Surrogate-model predictions for real and hypothetical materials (not first-principles results).

1. amorphous Si₀.₅₇Al₀.₃₉La₀.₀₄Ox: ML-r2SCAN meta-GGA (remark: a learned potential made the glass) predicted band gap including tail states 4.38 eV
2. amorphous Mg-Sr-O-N (cation ratio Mg:Sr = 71:29, N/(N+O) = 0.4): ML-r2SCAN meta-GGA (remark: a learned potential made the glass) predicted band gap including tail states 1.90 eV
3. amorphous Ga–As–S (18 at.% Ga, 33 at.% As and 49 at.% S): ML-r²SCAN+D3 (remark: a learned potential made the glass) predicted energy gap excluding band tails 1.72 eV
4. amorphous Ga14Ge9P77: ML-HSE06 hybrid DFT (remark: a learned potential made the glass) predicted energy gap excluding band tails 2.27 eV
5. amorphous Si-Y-O-N (cation ratio Si:Y = 73:27, N/(N+O) = 0.05): ML-r2SCAN meta-GGA (remark: a learned potential made the glass) predicted band gap including tail states 4.22 eV
6. amorphous Ge–Te–S (28 at.% Ge, 14 at.% Te and 58 at.% S): ML-r²SCAN+D3 (remark: a learned potential made the glass) predicted energy gap excluding band tails 1.88 eV
7. amorphous Ga-Ta-O-N (cation ratio Ga:Ta = 87:13, N/(N+O) = 0.36): ML-r2SCAN meta-GGA (remark: a learned potential made the glass) predicted band gap including tail states 2.52 eV
8. amorphous Si21Ge15S64: ML-r²SCAN+D3 (remark: a learned potential made the glass) predicted energy gap excluding band tails 2.60 eV
9. amorphous Ge53Se31Te16: ML-r²SCAN+D3 (remark: a learned potential made the glass) predicted energy gap excluding band tails 1.22 eV
10. amorphous Ge–Sb–Se (18 at.% Ge, 17 at.% Sb and 65 at.% Se): ML-r²SCAN+D3 (remark: a learned potential made the glass) predicted energy gap excluding band tails 1.72 eV
11. amorphous Ge–Si–As–S (8 at.% Ge, 14 at.% Si, 28 at.% As and 50 at.% S): ML-r²SCAN+D3 (remark: a learned potential made the glass) predicted energy gap excluding band tails 2.07 eV
12. amorphous Ge29As19S12Te40: ML-r²SCAN+D3 (remark: a learned potential made the glass) predicted energy gap excluding band tails 1.09 eV
13. amorphous Ge–Si–Te–Se (16 at.% Ge, 28 at.% Si, 14 at.% Te and 42 at.% Se): ML-HSE06 hybrid DFT (remark: a learned potential made the glass) predicted energy gap excluding band tails 2.11 eV
14. amorphous Si₀.₄₉Y₀.₃Al₀.₁₈Ti₀.₀₃Ox: ML-r2SCAN meta-GGA (remark: a learned potential made the glass) predicted band gap including tail states 3.82 eV
15. amorphous Mg55Al45 oxide: ML-r2SCAN meta-GGA (remark: a learned potential made the glass) predicted band gap including tail states 3.61 eV
16. amorphous Ge₀.₅₃Sc₀.₂₈Ti₀.₁₉Ox: ML-r2SCAN meta-GGA (remark: a learned potential made the glass) predicted band gap including tail states 3.39 eV